# Learned estimates of DFT results for materials that may not exist (not simulated directly)

formula  space group  method  K$_{0}$ [GPa]
SrRhBi$_{2}$  Cmcm, orthorhombic  ML-r²SCAN+rVV10  62